Task: estimate the ML-r2SCAN on a learned potential's paths result for boron vacancy migration in BiSc3B4O12 (No. 155) (ion charge: 1, path: the easiest).
Answer: migration barrier 1.91 eV

Q: What does ML-r2SCAN+rVV10 give for InSbTeS2 (No. 166)?
A: The estimated band gap is 0.63 eV.

Q: What does an ML model of a dielectric-dependent hybrid + SOC give for the β-Ga2O3/β-In0.5Al0.5GaO3 interface, strained to β-Al0.5Ga1.5O3 (001) (remark: this method failed a lab check)?
A: The hole barrier from the first layer into the second is -0.29 eV.

Task: estimate the ML-r²SCAN result for the HfSc/amorphous HfO2 interface, interfacial oxygen 4.5 nm⁻² (remark: a learned potential made the glass; this method failed a lab check).
Answer: effective work function 3.40 eV

Q: What does ML-HSE06 + SOC give for In0.0625Ga0.9375Sb/AlAs0.1875Sb0.8125 on InAs(001) (remark: this method failed a lab check)?
A: The hole barrier from the first layer into the second is 0.59 eV.

Task: estimate the ML-r2SCAN+rVV10 result for Bi2Te3 (2L) (remark: this method failed a lab check).
Answer: work of separation 0.301 J/m²

Q: What does ML-r²SCAN give for TiNi3 (No. 182)?
A: The mean linear thermal expansion at 300 K is 10.2 ppm/K.

Task: estimate the ML-r2SCAN+U result for NiMn5Mg10O32 (No. 173).
Answer: estimated band gap 0.56 eV